Estimated by a model fitted to DFT

formula  method  remark  result
Co2FeAl (111)/K2PdCl6 (111) interface  ML-predicted r2SCAN+rVV10  this method failed a lab check: work of separation  work of interfacial separation 1.69 J/m2
Pm-3n V3Sb(111) on P63/mmc Lu(0001)  ML-predicted r2SCAN+rVV10  -  work of interfacial separation 3.53 J/m2
HfN (001) (rock salt structure)–Be (0001) interface  ML-predicted r2SCAN+rVV10  this method has passed no lab check, and failed one on pairs that react  work of separation (WoS) 2.63 J/m2
β-W (110)/Ag (110) interface  ML-predicted r2SCAN+rVV10  -  work of interfacial separation 3.19 J/m2
C2/c Cu6Sn5(100) on P4/nmm PaAs2(001)  ML-predicted r2SCAN+rVV10  -  work of interfacial separation 1.22 J/m2
P21/m TaS3(10-2) on Pm-3m FeNi3(110)  ML-predicted r2SCAN+rVV10  -  work of interfacial separation 2.33 J/m2
NaTaO3 (001) (orthorhombic perovskite structure)–Re (0001) interface  ML-predicted r2SCAN+rVV10  this method failed a lab check: a work of adhesion's change between two substrates  work of separation (WoS) 1.19 J/m2
Fm-3m NbC(100) on I-42d AgInSe2(101)  ML-predicted r2SCAN+rVV10  this method failed a lab check: work of separation  work of interfacial separation 0.98 J/m2
Ni (100)/monoclinic HfO2 (10-1) interface  ML-predicted r2SCAN+rVV10  this method failed a lab check: work of separation  work of interfacial separation 1.64 J/m2
Pm-3m TbZn(100) on I4/mcm W2B(101)  ML-predicted r2SCAN+rVV10  -  work of interfacial separation 4.08 J/m2
La3TaO7 (110)/GdNbO4 (22-1) interface  ML-predicted r2SCAN+rVV10  -  work of interfacial separation 1.7 J/m2
Pbcn FeAl3Si2(100) on Fm-3m ZrO2(111)  ML-predicted r2SCAN+rVV10  this method failed a lab check: work of separation  work of interfacial separation 1.18 J/m2